{"formula": "tetragonal CrY2S6", "sg": "I-42m, No. 121", "xc": "ML-DFT (r2SCAN)", "predicted VBM–CBM gap [eV]": 0.04}
{"formula": "cubic Ba2MgWO6(110) covered by cubic PrHg(110), lattice match 2", "xc": "ML-r2SCAN+rVV10", "remark": "this method failed a lab check", "separation work [J/m²]": 1.51}
{"formula": "I-4 Zr3Te(100) on Cmc21 Bi2SiO5(100)", "xc": "ML-r2SCAN+rVV10", "remark": "this method failed a lab check", "separation work [J/m²]": 3.60}
{"formula": "HfZrFeCo", "sg": "P4mm", "case": "(100) surface", "xc": "ML-DFT (r2SCAN)", "vacuum work function [eV]": 3.87}
{"formula": "I41md NbAs(001) on P-3m1 Ag2BaS2(0001)", "xc": "ML-r2SCAN+rVV10 with HSE06 band edges", "remark": "this method failed a lab check", "Schottky barrier to the conduction band [eV]": -0.06}
{"formula": "tetragonal WAg2Se4", "sg": "P-42m, No. 111", "xc": "ML-r2SCAN and r2SCAN+rVV10", "static dielectric constant": 6.14}
{"formula": "rhombohedral CdHf2B3(01-12) surface", "sg": "R-3m, No. 166", "xc": "ML-DFT (r2SCAN)", "E_surf [J/m²]": 2.18}
{"formula": "Hg2Zn3Te5", "sg": "Cmc21", "case": "Fe on Zn's site, in the growth that favours it most", "xc": "ML-r2SCAN+rVV10 with HSE06 band edges", "remark": "further charges may be stable", "defect formation energy with E_F halfway between the VBM and CBM [eV]": 0.32}
{"formula": "tetragonal Ga5Tl3Te8", "sg": "P422, No. 89", "xc": "ML-r2SCAN+rVV10", "remark": "without LO-TO splitting", "top zone-centre optical mode [1/cm]": 239}
{"formula": "rhombohedral Ga4Ir2RuLa", "sg": "R-3m, No. 166", "xc": "ML-DFT (r2SCAN)", "predicted VBM–CBM gap [eV]": 0.00}
{"formula": "orthorhombic NiGe(001) on rhombohedral Ga2O3(0001)", "xc": "ML-r2SCAN+rVV10 with HSE06 band edges", "remark": "this method failed a lab check", "Schottky barrier to the conduction band [eV]": 1.17}
{"formula": "monoclinic ordered Zr2Al0.75In0.25S4", "sg": "P2, No. 3", "xc": "ML-DFT (r2SCAN)", "predicted VBM–CBM gap [eV]": 0.00}
{"formula": "Li3Y2PuS6", "sg": "P-1", "xc": "ML-DFT (r2SCAN)", "predicted VBM–CBM gap [eV]": 0.85}
{"formula": "cubic BAs(110) covered by rhombohedral Sr2NI(0001)", "xc": "ML-r2SCAN+rVV10", "remark": "this method failed a lab check", "separation work [J/m²]": 0.17}
{"formula": "glassy La–Zr–O–N (25.6 at.% La, 15 at.% Zr, 41.6 at.% O and 17.8 at.% N)", "xc": "ML-r2SCAN+rVV10", "remark": "a learned potential made the glass", "Young's modulus E [GPa]": 89}
{"formula": "Na(110) on CdF2(110) (fluorite structure)", "xc": "ML-r2SCAN+rVV10 with HSE06 band edges", "Schottky barrier to the conduction band [eV]": -0.22}
{"formula": "orthorhombic InMnNaO4(111) surface", "sg": "Pnma, No. 62", "xc": "ML-r2SCAN+U+rVV10", "E_surf [J/m²]": 1.39}
{"formula": "glassy Ta–Ge–Ti–Zn–O (22 at.% Ta, 3 at.% Ge, 3 at.% Ti, 2.4 at.% Zn and 69.5 at.% O)", "xc": "ML-DFT (r2SCAN)", "remark": "a learned potential made the glass", "zero-frequency dielectric constant": 17.9}
{"formula": "K0.5Ag0.5NbO3/SrHf0.75Sn0.25O3 on SrTiO3(001)", "xc": "an ML model of a dielectric-dependent hybrid + SOC", "remark": "this method failed a lab check", "valence band discontinuity ΔE_v (positive if higher in K0.5Ag0.5NbO3) [eV]": 0.98}
{"formula": "tetragonal TiH2(101) on cubic ScF3(110)", "xc": "ML-r2SCAN+rVV10 with HSE06 band edges", "remark": "this method failed a lab check", "Schottky barrier to the conduction band [eV]": 1.92}
{"formula": "cubic Zn2RuIn(210) surface", "sg": "Fm-3m, No. 225", "xc": "ML-DFT (r2SCAN)", "E_surf [J/m²]": 0.98}
{"formula": "tetragonal AlAs(201) surface", "sg": "P4/m, No. 83", "xc": "ML-r2SCAN+rVV10", "ionisation energy [eV]": 5.57}
{"formula": "tetragonal IrMg8", "sg": "I4/mmm, No. 139", "xc": "ML-DFT-PBEsol", "room-temperature resistivity [μΩ cm]": 11.4}
{"formula": "HfO2/crystalline Pd3Ta interface", "xc": "ML-DFT (r2SCAN)", "remark": "a learned potential made the glass", "work of separation W_sep without relaxation [J/m²]": 2.64}